However they are worded, all statements below give machine-learned estimates of the named method's results, not calculations or measurements. Some random noise has been added.

Entry for interstitial Al next to interstitial W in Si2N2O (Cmc21): ML-HSE06 pair binding energy for neutral pair from neutral constituents (positive if bound) = 2.2 eV.
Modelling the Au(001)-on-In2O3(110) (bixbyite structure) interface carrying 1.4e15 atoms/cm² of fluorine (remark: this method failed a lab check: a work of adhesion's change between two substrates) with ML-r²SCAN+rVV10, one finds that the relaxed separation energy per unit area is 1.4 J m⁻².
According to ML-HSE06, the incremental binding energy (separate cluster and interstitial minus the combined complex, all neutral) for nitrogen at an interstitial site held at a complex of one vacancy and three Zn on adjoining lattice sites in diamond cubic silicon equals about 3.0 eV.
Evaluating the binding energy (neutral defects, positive means attraction) for the nitrogen–arsenic complex (N_{Se}–As_{Se}) in zinc-blende ZnSe (F-43m, no. 216) with ML-HSE06 gives 0.6 eV.
ML-HSE06 binding energy of the complex for neutral pair from neutral constituents (isolated defects minus complex) for the Bi(P)-W(i) complex in gallium monophosphide (GaP): -0.11 eV.
Entry for the Ag(111)/RuO2(110) (rutile type) boundary decorated with 9.4e14 boron atoms per square centimetre (remark: this method has passed no lab check, and failed one on pairs that react): ML-r²SCAN+rVV10 relaxed separation work = 0.9 J m⁻².
For the binding energy (cost of moving the two defects far apart, all species neutral) for 1L MoSe2 containing iron on the Mo sublattice and a single fluorine adatom as nearest neighbours, the ML-HSE06 value is 1.5 eV.
The ML-r²SCAN+rVV10 value of the relaxed film-substrate work of separation for an overlayer of Au(001) on AlF3(01-12) (rhombohedral trifluoride type) with an amount of boron equivalent to 1/3 ML at the buried interface (remark: this method failed a lab check: a work of adhesion's change between two substrates) is 0.49 J m⁻².
With exchange and correlation described by ML-r2SCAN, the work of separation for a film of Fe(110) on NiGe(210) (MnP type) with 4.0e14 oxygen atoms per square centimetre at the interface (remark: not checked against measurements) is about 2.3 J m⁻².
For the C-Nb pair (C_{Ge}–Nb_{Si}) in zincblende Si0.5Ge0.5 (F-43m, ordered alloy structure), ML-HSE06 gives the pairing energy (positive = bound) for neutral defects as about 1.2 eV.
ML-r²SCAN+rVV10 puts the separation energy per unit area (after relaxation, impurity kept on the side that minimizes the energy) for an interface holding 13.3 sulfur atoms per square nanometre between Co(0001) and Ga2O3(100) (β-gallia structure) (remark: this method failed a lab check: a work of adhesion's change between two substrates) at about 0.49 J m⁻².
The complex binding energy (> 0 is attractive) for neutral defects obtained with ML-HSE06 for Hf on Sn's site next to interstitial O in rutile SnO2 (P42/mnm) is about 0.8 eV.
The ML-HSE06 prediction for the binding energy (positive if they attract) (between neutral defects) of a defect pair of Al at an interstitial site and a Ga substitutional on Si (Al_{i}–Ga_{Si}) in sinoite (Si2N2O) is about 6.04 eV.
The ML-HSE06 value of the binding energy (positive if they attract) (between neutral defects) for substitutional Se on the O site adjacent to the O self-interstitial in monoclinic hafnium dioxide (P2$_{1}$/c, no. 14) is 1.32 eV.
